Ta2O5-SiO2-SrO glass (molar ratio 57.5:34.6:7.9) | ML-r2SCAN+rVV10 (remark: a learned potential made the glass) | density: 6.28 g/cm³
Al2O3-P2O5-WO3 glass (molar ratio 67.9:20.8:11.3) | ML-r2SCAN with HSE06's shift (remark: a learned potential made the glass; this method failed a lab check) | predicted Tauc gap: 4.85 eV
H-terminated diamond (110)/Sc3RuC4 interface | ML-r2SCAN | interface energy: 0.64 J/m²
V15Si3W2C4 in P-4m2 | ML-r2SCAN | plasma frequency: 2.38 eV
PTeSe3 in P21/c | ML-r2SCAN+rVV10 (remark: without LO-TO splitting) | highest zone-center phonon frequency: 482 cm⁻¹
Ta2O5-HfO2-SiO2 glass (molar ratio 25:42.5:32.5) | ML-r2SCAN+rVV10 (remark: a learned potential made the glass) | density: 6.66 g/cm³
a-SiO2/largely disordered HfSr interface | ML-r2SCAN (remark: a learned potential made the glass) | unrelaxed work of separation: 3.51 J/m²
Rb2Ga2Te3 in C2/m, (132) surface | ML-r2SCAN+rVV10 | ionization potential: 4.07 eV